Estimated by a model fitted to DFT

Task: estimate the ML-predicted r2SCAN+rVV10 result for cubic RhSi(100) deposited on trigonal SiO₂(10-11) (remark: this method failed a lab check: work of separation).
Answer: ideal work of separation 2.1 J/m²

Task: estimate the ML-predicted r2SCAN+rVV10 result for I4/mcm Co2B(101) on Fm-3m Ni(110).
Answer: ideal work of separation 3.48 J/m²

Q: What does ML-predicted r2SCAN+rVV10 give for C2/m Nb6C5(11-1) on P4/mmm MnIr(101)?
A: The ideal work of separation is 3.38 J/m².

Q: What does ML-predicted r2SCAN+rVV10 give for the N-terminated tungsten carbide-type TaN(10−12)/Zr(0001) interface (remark: this method has passed no lab check, and failed one on pairs that react)?
A: The ideal work of separation is 4.4 J/m².